| compound | theory | remark | ideal work of separation [J m⁻²] |
|---|---|---|---|
| P21/m HfS3(001) on Fm-3m Cs2PbCl6(100) | ML-r2SCAN+rVV10 | this method failed a lab check | 0.2 |